Machine-learning estimates, not calculations

sapphire (aluminum oxide), pair made of an I substitutional on O and a Ta substitutional on Al / ML-estimated HSE06 (remark: shallow levels aren't counted) / transition level below conduction band (+4/+3): 7.98 eV